Source of all values: a machine-learned model estimating the named method's output, not calculations or measurements. Some random noise has been added.

We report the estimated r2SCAN+rVV10 film-substrate work of separation (including relaxation, with the impurity remaining on the surface where it is more stable) for the interface between W(110) and V-ended V3Si(001) (A15 structure) containing 9.2 atoms of O per square nanometre (remark: this method has passed no lab check, and failed one on pairs that react) as about 2.6 J/m2.
If you need the neutral binding energy (referenced to the two isolated neutral defects, positive if pairing is favoured) for the 1NN complex of Sr substituting for Si with one Pt atom in place of a host Ge atom in SiGe, estimated HSE06 gives about 1.4 eV.
Density functional theory with estimated HSE06 puts the pair binding energy (neutral charge states, negative if unbound) for a defect pair in BN (P63/mmc) with Ni at a site normally held by B next to interstitial Ag at about 1.88 eV.
In the estimated r2SCAN+rVV10 description of an overlayer of Mo(110) on ZrC(110) (rock salt structure) with 8.0 N atoms per square nanometre at the buried interface (remark: this method has passed no lab check, and failed one on pairs that react), the work of separation after relaxation is about 4.26 J/m2.
With the estimated r2SCAN+rVV10 functional, the interfacial work of separation for the RuAl(110)/orthorhombic perovskite-type YAlO3(100) stack with 2/3 ML of Cr between the layers (remark: this method failed a lab check: a work of adhesion's change between two substrates) works out to 1.99 J/m2.
Using estimated HSE06, we find that the binding energy (cost of moving the two defects far apart, all species neutral) for the 1NN complex of Cu occupying one Mo site with one F atom in place of a host Se atom in monolayer MoSe2 is 2.1 eV.
Using estimated r2SCAN, we find that the relaxed separation energy per unit area for the Cu(111)/HfO2(-111) (baddeleyite structure) stack with a sheet density of 9.2e14 F atoms per cm² between the layers (remark: not checked against measurements) is 1.2 J/m2.
For substitutional Sn on the Si site at the junction of amorphous La0.8Si0.2O1.6 and Si(001) (remark: an idealized interface; a learned potential made the glass), the estimated r2SCAN dopant segregation energy (best interface site relative to the semiconductor interior, negative if the interface is preferred) is about 0.14 eV.
What does estimated HSE06 give for the binding energy (separated minus paired, all defects neutral) of the nearest-neighbour configuration of the Ba-on-In substitution and the Se_P substitutional defect in zinc-blende InP? 2.1 eV.
For the defect in germanium made by adding one Pd atom in an interstitial position to the SeV cluster, estimated HSE06 gives the attachment energy (one extra neutral interstitial joining a neutral cluster, positive if bound) as 2.8 eV.
Applied to an extra Al atom between lattice sites placed at the LaSn3-on-Si(001) interface (remark: an idealized interface), estimated r2SCAN gives the dopant segregation energy as about -2.24 eV.
